Formula  Symmetry  Theory  Result
Zn(PaO3)2  R3  ML-r2SCAN+rVV10 shifted to the HSE06 gap  absorption coefficient at 589 nm from direct transitions 0 per μm
ZrU2Ga2O11  Pc  ML-r2SCAN  energy of formation including the spin-orbit interaction -3.0 eV/atom
CsTlP2O7  P21  ML-r2SCAN shifted to the HSE06 gap  birefringence at 589 nm 0.03
Sr4Te2SeS  P2/m  ML-r2SCAN+rVV10  second-order elastic constant C13 28 GPa